Calculated results with some random noise added

According to approximate DFT-HSE06, the Ti_{Si}-Va_{C} complex in 4H-SiC has a (0/1+) donor level below the conduction band of 2.09 eV.

According to approximate DFT-HSE06, the Ge_{Zr}-La_{Zr} complex in monoclinic ZrO2 has a (3-/1-) transition level below the conduction band of 0.92 eV.

At the approximate DFT-HSE06 level, the Va_{Sc}-H_{i} complex in cubic Sc2O3 shows a (2-/0) transition level below the conduction band of 4.21 eV.

At the approximate DFT-HSE06 level, the N_{O}-Y_{Zr} complex in zircon (ZrSiO4) (remark: the host may rearrange around N_O–Y_Zr(+1)) shows a (0/1+) donor level below the conduction band of 4.89 eV.

At the approximate DFT-HSE06 level, the Al_{Y}-Ge_{Y} complex in cubic Y2O3 (Ia-3, No. 206) shows a (1-/1+) transition level below the conduction band of 1.68 eV.

According to approximate DFT-HSE06, B on Si's site next to Si on Hf's site in HfSiO4 (I41/amd) has a (2-/1-) double acceptor level below the conduction band of 1.25 eV.

At the approximate DFT-HSE06 level, the Ca_{Al}-N_{O} complex in alpha-Al2O3 (remark: the host may rearrange around Ca_Al–N_O(+2)) shows a (0/2+) transition level below the conduction band of 6.29 eV.

At the approximate DFT-HSE06 level, the Sn_{Ge}-F_{i} complex in zincblende SiGe (F-43m, No. 216) (compositionally ordered alloy) shows a (1-/1+) transition level below the conduction band of 0.65 eV.